Surrogate-model predictions

## tetragonal SrTiO3, (Ca_Ti–C_O) defect complex
surrogate HSE06 hybrid DFT results
remark: shallow levels aren't counted
(-1/-2) thermodynamic transition level above the valence band edge: 2.77 eV

## θ-Al2O3 (C2/m), interstitial Be next to interstitial C
estimated HSE06 hybrid DFT results
remark: shallow levels aren't counted
(+3/+2) thermodynamic transition level above the valence band edge: 1.61 eV

## InP, (Si_In–Ga_P) defect complex
ML-HSE06 hybrid DFT results
remark: shallow levels aren't counted
acceptor ionization energy (0/-1): 0.85 eV

## diamond (C), (Zn_C–Se_C) defect complex
ML-HSE06 hybrid DFT results
remark: shallow levels aren't counted
(+1/0) thermodynamic transition level above the valence band edge: 1.44 eV

## HfZrO4 (No. 7), (Ge_Hf–Ca_Hf) defect complex, ordered alloy
ML-HSE06 hybrid DFT results
remark: shallow levels aren't counted
(-2/-4) thermodynamic transition level above the valence band edge: 4.55 eV

## 4H-SiC, (Se_Si–Bi_C) defect complex
ML-HSE06 hybrid DFT results
remark: shallow levels aren't counted
(+3/+2) thermodynamic transition level above the valence band edge: 1.15 eV

## c-In2O3, (Si_In–As_O) defect complex
ML-predicted HSE06 hybrid DFT results
remark: shallow levels aren't counted
(+4/+2) thermodynamic transition level above the valence band edge: 1.45 eV

## hexagonal La2O3, (Cu_i–W_La) defect complex
surrogate HSE06 hybrid DFT results
remark: shallow levels aren't counted
(-3/-4) thermodynamic transition level above the valence band edge: 5.06 eV

## zinc blende SiGe, (P_Si–Ba_Ge) defect complex, ordered alloy
ML-estimated HSE06 hybrid DFT results
remark: shallow levels aren't counted
(+1/0) thermodynamic transition level above the valence band edge: 0.52 eV

## monoclinic HfO2, (Li_i–Co_i) defect complex
surrogate HSE06 hybrid DFT results
remark: shallow levels aren't counted
(+1/0) thermodynamic transition level above the valence band edge: 4.71 eV

## ZnO, (Sn_Zn–O_Zn) defect complex
ML-estimated HSE06 hybrid DFT results
remark: shallow levels aren't counted
(+3/+2) thermodynamic transition level above the valence band edge: 0.31 eV

## MgO, (Mn_i–F_i) defect complex
surrogate HSE06 hybrid DFT results
remark: shallow levels aren't counted
(+1/0) thermodynamic transition level above the valence band edge: 3.59 eV

## 2H-WS2, (C_S–B_W) defect complex
surrogate HSE06 hybrid DFT results
remark: shallow levels aren't counted
(-1/-2) thermodynamic transition level above the valence band edge: 0.93 eV

## GaAs, (V_Ga–Na_Ga) defect complex
ML-estimated HSE06 hybrid DFT results
remark: shallow levels aren't counted
(-3/-4) thermodynamic transition level above the valence band edge: 1.15 eV

## alpha-quartz SiO2 (P3221), N on O's site next to Re on Si's site
ML-estimated HSE06 hybrid DFT results
remark: shallow levels aren't counted
acceptor ionization energy (0/-1): 6.16 eV

## HfSiO4 (I41/amd), Sn on Hf's site next to Y on Hf's site
ML-HSE06 hybrid DFT results
remark: shallow levels aren't counted
acceptor ionization energy (0/-1): 0.45 eV